# Values estimated by a neural network for known or invented materials (not simulated directly)

Mg₃₁ZnO₃₂ [Pm3̄m, no. 221]; ML-DFT-r2SCAN; estimated energy band gap: 5.30 eV